These calculated values have been blurred a little, so none is exact

[approximate HSE06] c-Si, Se occupying one Si site with the F interstitial as its nearest neighbour: binding energy of the neutral pair = 1.52 eV
[approximate HSE06] diamond-cubic Ge [Fd-3m], complex of Al substituting for Ge and B on the Ge site: binding energy in the neutral charge state = -0.27 eV
[approximate HSE06] w-AlN, substitutional Ca on the Al sublattice beside C substituting for N: binding energy in the neutral charge state = 0.79 eV
[approximate HSE06] alpha-quartz SiO2 [P3221], Hf on Si's site next to Zr on Si's site: binding energy of the neutral pair = -0.12 eV
[approximate HSE06] SiGe, ordered as zinc blende (the real alloy is random), C_Si-H_i complex (remark: C_Si–H_i can rearrange into a lower defect; C_Si(0) can rearrange into a lower defect): binding energy with pair and constituents neutral = 1.47 eV
[approximate HSE06] InGaZnO4 [P2/m], nearest-neighbor pair of interstitial hydrogen and hafnium at an indium site, an ordered alloy: binding energy associated with Hf_In(+1) + H_i(+1) → Hf_In–H_i(+2) = 0.23 eV
[approximate HSE06] monoclinic HfO2, substitutional Nb on the Hf site immediately neighbouring the Sc-on-Hf substitution: energy lowering upon pairing, Nb_Hf(-1) + Sc_Hf(-1) → Nb_Hf–Sc_Hf(-2) = 0.09 eV
[approximate HSE06] sinoite (Si2N2O), F on O's site next to O on N's site (remark: the host may rearrange around F_O(0)): E_B (neutral) = 3.44 eV
[approximate HSE06] cubic InP [F-43m], one Se atom in place of a host P atom immediately neighbouring the Mg_In substitutional defect: binding energy (positive if they attract) (Fermi level at the conduction band's bottom) = 0.38 eV
[approximate HSE06] monoclinic ZrO2, F on O's site next to Si on Zr's site (remark: some electrons of Si_Zr(-2) may be the host's own): binding energy (attraction positive) for F_O(+1) + Si_Zr(-2) → F_O–Si_Zr(-1) = 0.34 eV
[approximate HSE06] hexagonal GaN, vacancy of Ga next to interstitial F (remark: v_Ga–F_i can rearrange into a lower defect; F_i can rearrange into a lower defect): complex binding energy, v_Ga(0) + F_i(-1) → v_Ga–F_i(-1) = 2.25 eV
[approximate HSE06] cubic diamond (C), Mg on C's site next to interstitial C (remark: Mg_C–C_i(0) has rearranged away from the named sites): charge-neutral pair binding energy = 4.94 eV
[approximate HSE06] rhombohedral LaAlO3, Ca_La-V_O complex: pair binding energy (Ca_La(0) + v_O(+2) → Ca_La–v_O(+2)) = -0.09 eV
[approximate HSE06] α-Al2O3 [R-3c], complex of hafnium on the aluminum site and a missing aluminum atom (remark: v_Al(+3) can rearrange into a lower defect; the host may rearrange around v_Al(+3); v_Al can rearrange into a lower defect): binding energy (Fermi level at the valence band's top) = -0.43 eV
[approximate HSE06] litharge-type SnO, Ga on Sn's site next to Y on Sn's site: neutral binding energy = 0.59 eV
[approximate HSE06] 2H-MoS2 [P63/mmc], substitutional Ti on the Mo sublattice beside Cl in place of one S atom: binding energy, neutral complex from neutral partners = 1.34 eV